Learned estimates of DFT results for possibly hypothetical materials.

Calculations on LaY10Ta4TcO28 [P2] with ML-hybrid DFT (HSE06) yield an estimated band-gap energy of 2.43 eV. With ML-r2SCAN+rVV10, we obtain for monolayer HfSe2 on PtTe2 an unrelaxed W_sep of 0.26 J/m². Calculations on CaSc4Te7 [P-3m1] with ML-r2SCAN and r2SCAN+rVV10 yield a total (electronic + ionic) dielectric constant of 19.4. Calculations on amorphous Sc76Na15Zr9 oxide with ML-r2SCAN+rVV10 (remark: a learned potential made the glass) yield a mass density ρm of 3.86 g cm⁻³. With ML-r2SCAN+rVV10, we obtain for RbGaI4 [C2/c] an E_form of -0.99 eV per atom. With ML-DFT (r2SCAN), we obtain for the (001) surface of Y6HoAl7Au18 [Pm] an electron work function of 4.17 eV. Calculations on amorphous Zn48Mg25Ge19Sn8 oxide with ML-DFT (r2SCAN) (remark: a learned potential made the glass) yield a static dielectric constant of 11.5. With ML-DFT (r2SCAN), we obtain for the (001) WC surface [Immm] an electron work function of 5.44 eV.